Estimates, from a fitted model

For each compound: ML-estimated total thermal conductivity [W/(m K)]; ML-estimated coefficient of linear thermal expansion [ppm/K]; ML-estimated Debye temperature Θ_D [kelvins]; ML-estimated formation enthalpy [eV/atom]
LaP2Rh2: 12.1 13 356 -1.16
BaFPbS3Sb (P4/nmm, tetragonal): 0.67 17 195 -1.46
Cd2Co3O22Pt6V2: 3.06 6.9 344 -1.20
Cu2Se2Sr: 1.29 17 231 -1.03
Cu3Nb4O12Sm: 1.34 7.8 450 -2.51
HOTl: 1.68 24 137 -0.77
RbVTe3: 1.24 27 129 -0.62
Al6Dy2Mo2O13Se3: 3.34 6.3 443 -2.85